Machine-learning estimates for materials that may not exist.

Crystal	Symmetry	Theory	Result
Rb3FeSe3	P21/c	ML-r²SCAN+rVV10	phonon free energy at 298 K -63 meV per atom
BeCN2	Pmma	ML-r2SCAN	predicted logarithmic volume derivative of the minimum direct bandgap 1.82 eV